Approximate values: calculated results with some random noise added.

Approximate r2SCAN+rVV10 predicts the unrelaxed work of separation for 1L-MoSi2N4 in contact with Pd(111) to be 0.22 J/m².
For the InAs1−xPx (x = 0.1875)/InAs interface, coherently strained to (001)-oriented GaSb, approximate HSE06 + spin-orbit coupling gives the hole barrier from the first layer into the second as about 0.03 eV.
Approximate r²SCAN lowest energy found relative to the nearest pair (charge 0, 4.35 Å apart) for a silicon-on-aluminum substitution adjacent to a nitrogen-on-oxygen substitution in rhombohedral LAO (R-3c): 0.1 eV.
The approximate PBE0 data give the transition level above valence band (+2/0) for hydrogen at an interstitial site adjacent to a silicon-on-yttrium substitution in cubic yttria (Ia-3) as 4.2 eV.
The lowest energy found relative to the nearest pair (charge +1, 4.24 Å apart) obtained with approximate r²SCAN for K on Sn's site next to a vacancy of O in α-SnO (P4/nmm) is about 0.4 eV.
If approximate HSE is used for oxygen at an interstitial site adjacent to an aluminum-on-silicon substitution in beta-silicon nitride, the resulting transition level above valence band (+1/0) is 0.32 eV.
The approximate r2SCAN+rVV10 prediction for the unrelaxed work of separation of monolayer SnS2 on TaS2 is 0.31 J/m².
Estimated binding energy (positive if they attract) (Hf_Al(-1) + H_i(-1) → Hf_Al–H_i(-2)) for Hf on Al's site next to interstitial H in alpha-Al2O3 (R-3c) (approximate HSE): about 1.06 eV.
If you need the shift of the electron barrier for In substituting for Si in plane 3 (site 1, 4 Si neighbors) at the a-Pt0.50Si0.50/Si interface, sample 3, approximate r2SCAN (VASP, relaxed, spin orbit: False) gives about 0.20 eV.
The table lists the approximate PBE0 transition level above valence band (0/-2) for a sulfur-on-oxygen substitution adjacent to a lithium-on-gallium substitution in monoclinic gallium(III) oxide as 2.90 eV.
In the approximate dielectric-dependent hybrid + spin-orbit coupling description of the SrGeO3/K0.5Na0.5Ta0.25Nb0.75O3 interface, coherently strained to (001)-oriented SrTiO3, the hole barrier from the first layer into the second is about 0.3 eV.
